# Approximate values from a learned model for materials that may not exist (not first-principles results)

We ran ML-r2SCAN+rVV10 on HfGa2Br6 (space group #162) and found that its me* along c is 7 m₀.
We ran ML-r2SCAN meta-GGA on Bi2MnSnS6 (space group R3) and found that its me* along c is 1.2 m₀.
We ran ML-r2SCAN+rVV10 on CdMg2Rb3Cl9 (space group #164) and found that its me* along c is 0.5 m₀.
We ran ML-r2SCAN meta-GGA on TiAg2Li2S4 (space group #121) and found that its me* along c is 2.3 m₀.